{"compound": "intermetallic TiU5(112) surface", "space_group": "P-1", "method": "ML-GGA-PBEsol", "work function [eV]": 3.91}
{"compound": "ZnS/ZnS0.6875Se0.3125 on GaAs(001)", "method": "ML-HSE06+SOC", "remark": "this method failed a lab check", "barrier height for electrons going from ZnS to ZnS0.6875Se0.3125 [eV]": -0.03}
{"compound": "MnPd4Cu3", "space_group": "P4/mmm", "method": "ML-r²SCAN", "B0 [GPa]": 165}
{"compound": "Ba2Sr3V5Ge", "space_group": "Pmmn", "method": "ML-r²SCAN", "plasma energy [eV]": 1.51}
{"compound": "Ti2Pd3 on InGaP2(001)", "method": "ML-r2SCAN with HSE06 band edges", "remark": "this method failed a lab check", "n-type Schottky barrier height [eV]": 0.78}
{"compound": "amorphous Se-As-P-S (31 at.% As, 18 at.% P and 18 at.% S, balance Se)", "method": "ML-r2SCAN+rVV10", "remark": "a learned potential made the glass", "material density [g/cc]": 3.74}
{"compound": "KSbBr6", "space_group": "P42/m", "method": "ML-HSE", "estimated bandgap [eV]": 1.90}
{"compound": "Mg4Al3Ge3O12Br", "space_group": "P-43n", "system": "neutral Mg vacancy, Mg-rich", "method": "ML-r²SCAN", "formation enthalpy [eV]": 8.04}